Compound & Space group & Method & Elastic tensor component C12 [GPa] \\
\hline
Cu2C5NH4SCl & Pc & ML-r2SCAN meta-GGA & 19 \\
Hf5Cu12Si4Rh2 & No. 123 & ML-r2SCAN meta-GGA & 123 \\
GaSb4Te7 & No. 164 & ML-r2SCAN+rVV10 & 23 \\
Ru6C3O2 & No. 10 & ML-r2SCAN meta-GGA & 184 \\
HfNb15 & No. 221 & ML-r2SCAN meta-GGA & 135 \\
Ti2ReIr & No. 15 & ML-r2SCAN meta-GGA & 155 \\
CaRu2Ge2B & No. 123 & ML-r2SCAN meta-GGA & 90 \\
PdGaV3Se8 & No. 160 & ML-r2SCAN meta-GGA & 40 \\
Sc7Rh3 & No. 186 & ML-r2SCAN meta-GGA & 71 \\
Sr3PtAu2 & No. 123 & ML-r2SCAN meta-GGA & 33 \\
La2Sc2Ge2O & No. 139 & ML-r2SCAN meta-GGA & 62 \\
Ca5Ga4Ag2Ir & No. 123 & ML-r2SCAN meta-GGA & 33 \\
Sr2CuBiO3S & No. 129 & ML-r2SCAN meta-GGA & 65 \\
Mg4Ir2SnSi & No. 187 & ML-r2SCAN meta-GGA & 114 \\
Lu3In2Sn3Pd4 & No. 65 & ML-r2SCAN meta-GGA & 71 \\
Ba3Yb2MoO9 & No. 164 & ML-r2SCAN meta-GGA & 82 \\
Y2ZnSe4 & No. 63 & ML-r2SCAN+rVV10 & 44 \\
Sr(InF4)2 & No. 40 & ML-r2SCAN meta-GGA & 63 \\
Y2GaIr3Si4 & No. 115 & ML-r2SCAN meta-GGA & 121 \\
Mg4FeHgPd2Rh10 & No. 123 & ML-r2SCAN meta-GGA & 119 \\
NbFe13Co2Mo8 & No. 6 & ML-r2SCAN meta-GGA & 140 \\
YScZnAl & No. 216 & ML-r2SCAN meta-GGA & 56 \\
Li8SnO6 & No. 148 & ML-r2SCAN meta-GGA & 58 \\
Zn3AsPd6W & No. 1 & ML-r2SCAN meta-GGA & 134 \\
TlNd4Te3 & No. 139 & ML-r2SCAN+rVV10 & 15 \\
Be3SiGe2N6 & No. 144 & ML-r2SCAN meta-GGA & 120 \\
Ti3UN & No. 221 & ML-r2SCAN meta-GGA & 94 \\
BaCaNiF6 & No. 2 & ML-r2SCAN+U & 47 \\
Ga4MoIrPdW & No. 2 & ML-r2SCAN meta-GGA & 149 \\
K2Cu6Lu5HO & No. 2 & ML-r2SCAN+rVV10 & 30 \\
Ta24Mn20Zn3Ir & No. 85 & ML-r2SCAN meta-GGA & 143 \\
La4Sc4CoCu2Sn & P-6m2 & ML-r2SCAN meta-GGA & 43 \\